# Properties predicted by machine learning

When trigonal AlO18RbSe2W4 (space group P-3m1) (at T = 300 K) is calculated with ML-r2SCAN meta-GGA, the phonon thermal conductivity of the isotopically pure crystal is 1.63 W/m-K.
When triclinic Be3Mg6O13TeZn (space group P1) (at T = 300 K) is calculated with ML-r2SCAN meta-GGA, the phonon thermal conductivity of the isotopically pure crystal is 11.7 W/m-K.
When orthorhombic Ca3F2O4Si (space group Pnma) (at T = 300 K) is calculated with ML-r2SCAN meta-GGA, the phonon thermal conductivity of the isotopically pure crystal is 2.34 W/m-K.
When monoclinic As4Ge3Sr2 (space group C2) is calculated with ML-r2SCAN meta-GGA, the κ_L (avg., isotopically pure, 300 K, r2SCAN-BTE) is 1.26 W/m-K.
When monoclinic Co2Cr2CuO9 (space group P21/c) (at T = 300 K) is calculated with ML-r2SCAN+U, the phonon thermal conductivity of the isotopically pure crystal is 5.6 W/m-K.
We ran ML-r2SCAN meta-GGA on LiGeBO4 (space group I-4) (at 300 K) and found that its phonon thermal conductivity of the isotopically pure crystal is 23.2 W/m-K.
We ran ML-r2SCAN meta-GGA on tetragonal BCd10CuMg2S14 (space group I-4) (at T = 300 K) and found that its phonon thermal conductivity of the isotopically pure crystal is 3.18 W/m-K.
When trigonal BBiO8V2 (space group P-3m1) (temperature: 300) is calculated with ML-r2SCAN meta-GGA, the κ_L (avg., isotopically pure, 300 K, r2SCAN-BTE) is 2.05 W/m-K.
When orthorhombic CaLiO4Sb (space group Pnma) (at T = 300 K) is calculated with ML-r2SCAN meta-GGA, the phonon thermal conductivity of the isotopically pure crystal is 2.81 W/m-K.
We ran ML-r2SCAN+rVV10 on tetragonal CdCl2Cs2F2 (space group I4/mmm) (at T = 300 K) and found that its phonon thermal conductivity of the isotopically pure crystal is 1.39 W/m-K.
We ran ML-r2SCAN meta-GGA on triclinic C6H6KLiO7 (space group P-1) and found that its κ_L (avg., isotopically pure, 300 K, r2SCAN-BTE) is 1.26 W/m-K.
We ran ML-r2SCAN+U on trigonal K6Mo4O21Tl4 (space group P-3m1) (at T = 300 K) and found that its phonon thermal conductivity of the isotopically pure crystal is 0.80 W/m-K.
We ran ML-r2SCAN+U on monoclinic F36Mo4Tc2Zn3 (space group C2) (at T = 300 K) and found that its phonon thermal conductivity of the isotopically pure crystal is 1.08 W/m-K.
When rhombohedral O24Sb6SrTi4 (space group R-3) (at T = 300 K) is calculated with ML-r2SCAN meta-GGA, the phonon thermal conductivity of the isotopically pure crystal is 3.20 W/m-K.
We ran ML-r2SCAN meta-GGA on ZnCoRhS4 (space group Imma) (temperature: 300) and found that its κ_L (avg., isotopically pure, 300 K, r2SCAN-BTE) is 26.1 W/m-K.
When YMg4InFe2O9 (space group Cm) (at 300 K) is calculated with ML-r2SCAN+U, the phonon thermal conductivity of the isotopically pure crystal is 5.5 W/m-K.
When trigonal AlO8TlW2 (space group P-3m1) (at T = 300 K) is calculated with ML-r2SCAN+U, the phonon thermal conductivity of the isotopically pure crystal is 1.68 W/m-K.
When orthorhombic IrSe3Y (space group Pnma) (temperature: 300) is calculated with ML-r2SCAN+rVV10, the κ_L (avg., isotopically pure, 300 K, r2SCAN-BTE) is 2.97 W/m-K.
We ran ML-r2SCAN+rVV10 on monoclinic Bi3GaS6 (space group P21/m) (at T = 300 K) and found that its phonon thermal conductivity of the isotopically pure crystal is 0.88 W/m-K.
We ran ML-r2SCAN meta-GGA on Cu2WRe2O12 (space group C2/c) (temperature: 300) and found that its κ_L (avg., isotopically pure, 300 K, r2SCAN-BTE) is 1.29 W/m-K.
When PON (space group R32) (temperature: 300) is calculated with ML-r2SCAN meta-GGA, the κ_L (avg., isotopically pure, 300 K, r2SCAN-BTE) is 23.0 W/m-K.
When triclinic Ca9Co4O24Y3 (space group P1) (at T = 300 K) is calculated with ML-r2SCAN+U, the phonon thermal conductivity of the isotopically pure crystal is 2.80 W/m-K.
When monoclinic At3Bi8ClFI3O8 (space group C2) is calculated with ML-r2SCAN+rVV10, the κ_L (avg., isotopically pure, 300 K, r2SCAN-BTE) is 1.15 W/m-K.
We ran ML-r2SCAN meta-GGA on monoclinic O4RaY2 (space group C2) (at T = 300 K) and found that its phonon thermal conductivity of the isotopically pure crystal is 3.3 W/m-K.
When monoclinic Li2SeTe3Y2 (space group Cm) (at T = 300 K) is calculated with ML-r2SCAN+rVV10, the phonon thermal conductivity of the isotopically pure crystal is 2.69 W/m-K.
When monoclinic BiCaMoNaO6 (space group P21) (temperature: 300) is calculated with ML-r2SCAN meta-GGA, the κ_L (avg., isotopically pure, 300 K, r2SCAN-BTE) is 1.43 W/m-K.
We ran ML-r2SCAN meta-GGA on Mg2AlAsN4 (space group Pc) (temperature: 300) and found that its κ_L (avg., isotopically pure, 300 K, r2SCAN-BTE) is 61 W/m-K.
When La3YTi4O14 (space group R-3m) (temperature: 300) is calculated with ML-r2SCAN meta-GGA, the κ_L (avg., isotopically pure, 300 K, r2SCAN-BTE) is 1.65 W/m-K.
When tetragonal O4PaYb (space group I41/amd) (at T = 300 K) is calculated with ML-r2SCAN meta-GGA, the phonon thermal conductivity of the isotopically pure crystal is 8.0 W/m-K.
We ran ML-r2SCAN meta-GGA on triclinic NiP4Pt (space group P-1) (temperature: 300) and found that its κ_L (avg., isotopically pure, 300 K, r2SCAN-BTE) is 30.2 W/m-K.
We ran ML-r2SCAN+rVV10 on monoclinic Bi3S6Y (space group P21/m) and found that its κ_L (avg., isotopically pure, 300 K, r2SCAN-BTE) is 1.42 W/m-K.
We ran ML-r2SCAN+U on tetragonal F6Ni2Pt (space group P42/mnm) (at T = 300 K) and found that its phonon thermal conductivity of the isotopically pure crystal is 8.8 W/m-K.